Estimated by a model fitted to DFT

rutile SnO2 (P42/mnm), first-neighbour pair formed by F on the O sublattice and one C atom in place of a host O atom by surrogate HSE06 (remark: shallow levels aren't counted) -> transition level above valence band (+5/+3) 1.11 eV
Al (Fm-3m), Bi substituting Al and migrating via a Al vacancy, fcc by estimated r2SCAN -> migration barrier 1 eV
zinc-blende AlAs (F-43m), Sr on Al's site next to interstitial H by ML-HSE06 (remark: shallow levels aren't counted) -> transition level above valence band (+2/+1) 0.01 eV
wurtzite GaN (P63mc), complex of a Nb_Ga substitution and P on the N site by surrogate HSE06 -> binding energy of the pair in charge state +2 0.14 eV
tungstenite (WS2) (P63/mmc), nearest-neighbour configuration of the Re_W substitutional defect and Cu on the W sublattice by ML-estimated HSE06 (remark: shallow levels aren't counted) -> 0/-1 transition level relative to the CBM (downward) 1.21 eV
C (Fd-3m), Ag_C-Al_C complex by surrogate HSE06 (remark: shallow levels aren't counted) -> transition level below conduction band (0/-1) 3.17 eV
anatase TiO2, 1NN complex of the As-on-Ti substitution with Al at a site normally held by Ti by ML-HSE06 -> binding energy evaluated at the host's own trapped hole's level 0.28 eV
4H-SiC, one P atom in place of a host C atom paired with the Li interstitial at nearest-neighbour distance by ML-estimated HSE06 -> binding energy when E_F lies at the valence band's top -0.28 eV
Y2O3, S(O) diffusing via V(O), q = 0, bixbyite by ML-predicted r2SCAN -> migration barrier 2.95 eV
α-quartz germanium oxide (No. 152), interstitial vanadium diffusion, charge state +1 by estimated DFT-HSE06 -> migration barrier 0.8 eV
wurtzite AlN, complex of substitutional Y on the Al site and one Cl atom in an interstitial position at nearest-neighbour separation by estimated HSE06 -> binding energy (positive if they attract) (Y_Al(0) + Cl_i(-1) → Y_Al–Cl_i(-1)) 0.65 eV
bixbyite In2O3, La on In's site next to a vacancy of In by surrogate HSE06 -> binding energy (positive if they attract) (La_In(0) + v_In(-3) → La_In–v_In(-3)) 0.45 eV
hexagonal La2O3, sulfur in place of one oxygen atom next to substitutional zirconium on the lanthanum sublattice by ML-predicted HSE06 -> binding energy (positive if they attract) (between neutral defects) 0.65 eV
β-Si3N4 (P63/m), nearest-neighbor pair of a Si_N substitution and Ca on the Si site by ML-estimated HSE06 -> binding energy (positive if they attract) (Ca_Si(-2) + Si_N(-1) → Ca_Si–Si_N(-3)) -0.88 eV
wurtzite BeO, interstitially diffusing Ti in the +1 charge state by ML-predicted r2SCAN -> activation energy for migration 1.54 eV
monoclinic HfO2 (P21/c), Ta substituting for Hf directly beside an extra Li atom between lattice sites by ML-predicted HSE06 -> binding energy (positive if they attract) (Fermi level at mid-gap) -0.13 eV
InGaZnO4 (P2/m), interstitial F and Y at a site normally held by Ga side by side, an ordered alloy by surrogate HSE06 -> binding energy (positive if they attract) (between neutral defects) 0.67 eV
monoclinic ZrO2, first-neighbour pair formed by the Ba-on-Zr substitution and substitutional Hf on the Zr site by estimated HSE06 -> pair binding energy (Ba_Zr(0) + Hf_Zr(0) → Ba_Zr–Hf_Zr(0)) 0.04 eV
zinc-blende GaAs, gallium atom occupying an arsenic site next to lanthanum replacing a gallium atom by surrogate HSE06 -> defect-pair binding energy for Ga_As(-1) + La_Ga(0) → Ga_As–La_Ga(-1) 0.21 eV
β-Ga2O3, Nb on Ga's site next to interstitial Ni by ML-predicted HSE06 (remark: shallow levels aren't counted) -> thermodynamic charge transition level (+4/+3) from the valence band 1.9 eV
fluorite CeO2, Ti_Ce-Zr_Ce pair by ML-HSE06 -> fixed-charge binding energy (q = +1) 0.4 eV
Hf0.5Zr0.5O2 in hafnia's polar orthorhombic form, with Hf and Zr in alternate (001) planes, Mn on interstitial sites in charge state +3 by estimated r2SCAN -> long-range migration barrier 2.04 eV
α-Al2O3 (R-3c), nearest-neighbour configuration of one Se atom in place of a host O atom and Ga substituting for Al by ML-estimated HSE06 -> binding energy (positive if they attract) (Ga_Al(0) + Se_O(+2) → Ga_Al–Se_O(+2)) 0.3 eV
molybdenite (MoS2) (P63/mmc), single Na atom replacing Mo paired with In at a site normally held by Mo at nearest-neighbour distance by ML-HSE06 -> charge-conserving binding energy for In_Mo(-1) + Na_Mo(-1) → In_Mo–Na_Mo(-2) 0.34 eV
SiGe, ordered as zinc blende (the real alloy is random), single Mn interstitial directly beside the B_Si substitutional defect by estimated HSE06 -> E_B (neutral) 1.4 eV
CuAu-I ordered InGaAs2, Be substituting for Ga next to La at an In site, an ordered alloy by estimated HSE06 -> binding energy with the Fermi level at the conduction band's bottom 0.09 eV
zircon-type ZrSiO4, Be_Si-Lu_Si complex by ML-predicted HSE06 -> binding energy when E_F lies at the valence band's top 1.33 eV
Ge (Fd-3m), interstitial P in charge state +1, diamond-cubic by surrogate r2SCAN -> migration energy 0.53 eV
diamond cubic Si, nearest-neighbour pair of Cr at an interstitial site and O at an interstitial site by ML-predicted HSE06 -> binding energy (positive if they attract) (Fermi level at mid-gap) 0.53 eV
low quartz (SiO2), nearest-neighbor pair of substitutional Sr on the Si sublattice and As at a Si site by ML-estimated HSE06 -> binding energy (positive if they attract) (Fermi level at the valence band's top) -0.19 eV
bixbyite Sc2O3, diffusing Hf interstitials carrying total charge +2 by ML-estimated r2SCAN -> migration energy 2.29 eV
ZnS, +3 state of the W interstitial, zinc-blende by ML-estimated HSE06 -> rate-limiting migration barrier 1.45 eV